Estimates, from a fitted model

For each compound: ML-estimated atomic volume Ω [Å^3]; ML-estimated characteristic Debye temperature [K]; ML-estimated Young's modulus [GPa]
La₆Sc₅Ta₃Cl₂O₂₃, 14.10 420 163
Fe₂Zn, 12.68 390 156
KO₄N₄H₂, 12.22 260 19.9
P₅SiCo₃, 13.14 610 259
KBaH₂C₃O₇, 12.53 290 37.1
LiZnC, 11.61 500 134
Zr₂As₂Se₈SO₂F₁₂ [P2₁/c, no. 14], 20.1 190 23.0
Ba₃Ta₆C₄O₂₆, 13.94 370 133
Co4SiP4H12O22, 9.52 490 81
SrSbSe₃, 28.1 190 43.8
Nb₂N₂ClF₉, 16.90 210 21.9
NaSbP₂Se₆ [P2₁, no. 4], 26.1 170 25.0
Cd9Bi2C4I8, 28.9 130 30.8
ZrH6Ag2, 9.26 300 62
KAl₄Zr₂O₁₂, 11.78 620 202
Sr₀.₀₅Ca₀.₉₅MgGeO₄, 13.03 520 127
MnNb₂S₆, 19.31 280 68
Ba₃Ca₂AsCl₁₆H₇, 22.3 210 24.5
K₂TeBrF₅, 20.6 190 23.0
Tm₀.₀₅TlH₄C₆.₉₅N₃O, 12.35 220 17.5
ZrPb3Se2Cl6, 26.7 170 35.8
RbPrSiS₄, 26.2 230 37.1
ScLaAs₂Ni₂O₁₀ [P2₁/m, no. 11], 12.20 460 145
Rb₂MoCl₅O, 26.8 160 17.9